Compound, Symmetry, Method, "Mean ε2 over 800–2500 nm (interband only, no Drude term)"
Au1 Ca3 Mg1 Sr3 Zn1, Ibam, ML-r²SCAN, 33.6
Y2CuGa3, Pmm2, ML-r²SCAN, 25.7
USiP2, P4/nmm, ML-r²SCAN, 23.9
In2 Mg6 Ni3 Zn4, P3m1, ML-r²SCAN, 38.5
Ir2 O10 Ru1 W1, Pmma, ML-r²SCAN, 19.9
Al6 Cu3 In14 Sn1, Cmmm, ML-r²SCAN, 90.2
Al1 La7, Fm-3m, ML-r²SCAN, 71.1
Sr3Mg8ZnGa4Ir, C2/m, ML-r²SCAN, 38.3
Au3 Ba16 Ga2 Mg3 Sr6, Pmc2₁, ML-r²SCAN, 29.7
Pd2Ga, Pnma, ML-r²SCAN, 36.0
Al3 Au7 Sr2, P2/m, ML-r²SCAN, 38.2
Au1 Ir4 Ni1, P4/mmm, ML-r²SCAN, 85.5
Ca3NdAl4Ga12Pd4Ru8, P4/mmm, ML-r²SCAN, 27.6
Ag3 Ni5, P4/mmm, ML-r²SCAN, 39.6
C21 Hf8 Mo16 N3 V8, I-4, ML-r²SCAN, 42.4
Co1 P2 Ta1, Pnma, ML-r²SCAN, 30.7
Be22 Pd1, P6₃/mmc, ML-r²SCAN, 33.8
V1 Zn5, Cmmm, ML-r²SCAN, 29.2
LaN2Au3, P6/mmm, ML-r²SCAN, 12.5
Sc1 Y5 Zn2, R-3, ML-r²SCAN, 38.4
Ag1 S8 Zr4, F-43m, ML-r²SCAN, 0.6
Au22 In7 Sn28 Sr14, P6₃/m, ML-r²SCAN, 34.9
Cu1 Rh1 Y4, Cmcm, ML-r²SCAN, 36.0
Al3 Nb1 Ni2, P4/mmm, ML-r²SCAN, 36.4